Ag3Sn2Sb3C6 (space group Cm) by ML-r²SCAN => width of the widest forbidden frequency range between phonon bands 585 cm⁻¹
K3Sr2UO6 (space group C2/m) by ML-r2SCAN+U => energy separation to the next valence band of the same spin 1.58 eV